Estimates, from a fitted model

# ML-estimated band gap E_g [electron volts]; ML-estimated Hill shear modulus [gigapascals]; ML-estimated thermal conductivity κ [W/(cm K)]
In6AsP5 | 1.20, 33, 0.16
Na2SiSb2 | 0.98, 10, 0.016
KNa2MoF6 | 4.33, 19, 0.017
Cs2KBiBr6 | 2.68, 7.2, 0.0031
ordered Si0.5Ge0.5Se2 | 2.35, 15, 0.020
Li2Sn3HgSe8 | 1.48, 15, 0.009
Zn0.784Cd0.196Cu1.97Si0.93Sn0.09Se4 | 1.91, 27, 0.016
Rb2NaBiCl6 [Fm-3m] | 3.18, 10, 0.0052